# Surrogate-model predictions (not simulated directly)

Compound & Space group & Case & Functional & Remark & Result \\
\hline
Sr₂La₃YBi₄O₁₄ & No. 15 & - & ML-r2SCANh & - & static permittivity 22.6 \\
MgZn₄Ga₂Se₈ & No. 137 & - & ML-HSE06 & - & electronic permittivity 5.90 \\
Ni₅S₄IBrO₁₂ & No. 2 & - & ML-r2SCAN+U & - & bulk modulus 55 GPa \\
HoTiSn & No. 129 & single Ho ↔ Ti site swap, charge: 0 & ML-r²SCAN & - & energy to exchange two nearby atoms 1.50 eV \\
Cu₂HgSiSe₂S₂ & No. 42 & - & ML-r²SCAN & - & hole mass 0.87 m_e \\
CaAlCo₂O₆ & No. 15 & neutral vacant O site (Va_O), μ_O at the O-rich limit & ML-HSE06 & - & defect formation energy 1.67 eV \\
NaAgRuBr₆ & No. 149 & - & ML-r2SCAN+rVV10 & - & energy of formation -0.66 eV/atom \\
RbLiLaBi₂S₉ & No. 15 & - & ML-r2SCAN+rVV10 & - & hole mass 3.18 m_e \\
Ni₅Tl₂Se₂ & No. 123 & - & ML-PBEsol & - & bulk modulus 76 GPa \\
NdVPtO₆ & No. 163 & - & ML-r2SCAN+U & - & bulk modulus 161 GPa \\
amorphous Ga–Te–S (25 at.% Ga, 12 at.% Te and 63 at.% S) & - & - & ML-HSE06 & a learned potential made the glass & predicted gap without tail states 1.83 eV \\
SrHfN₂ & No. 141 & - & ML-r2SCAN+rVV10 & - & mean lattice thermal conductivity with one isotope of each element at 300 K by the Boltzmann equation in r2SCAN 5.4 W/(m K) \\
interface of InAlAs (12.5% In) with InGaP (43.75% In) (substrate: GaAs(001)) & - & - & ML-HSE06 + spin-orbit coupling & this method failed a lab check & electron barrier from the first layer into the second 0.03 eV \\
Bi(0001) deposited on zinc blende-structured BAs(110) & - & - & ML-r2SCAN+rVV10 & this method failed a lab check & work of separation 0.51 J/m² \\
Ga₂GeS₄(120) & No. 40 & from the bulk band edges & ML-r²SCAN & - & ionization energy 6.20 eV \\
CdSe & P1 & (101) surface & ML-RPBE & - & adsorption energy of CO by RPBE -0.08 eV \\
TiN(100)/WSi₂N₄ monolayer & - & - & ML-r2SCAN+rVV10 with HSE06 band edges & this method failed a lab check & electron barrier 0.08 eV \\
Pt7Cu on AlGaAs2(110) & - & - & ML-r²SCAN & - & interface energy -0.61 J/m² \\
Ba3Ge2O7 & Fm-3 & - & ML-r2SCANh & without LO-TO splitting & top optical phonon 811 cm-1 \\
Al₃Fe₃Ni₅Ge₉ & No. 187 & - & ML-r²SCAN & - & shear modulus 71 GPa \\
amorphous Hf68H18Ir14 at 2.412 g/cm³ & - & - & ML-r2SCAN+rVV10 & a learned potential made the glass & formation energy -0.34 eV/atom \\
ZrTa₂O₇ & No. 12 & - & ML-r2SCAN+rVV10 & - & predicted band gap 3.14 eV \\
Li₄ZnAs₂ & No. 166 & - & ML-HSE06+D3 & - & energy of formation -0.67 eV/atom \\
Gd₂Co₂Al(010) & No. 71 & - & ML-r²SCAN & - & work function 3.52 eV \\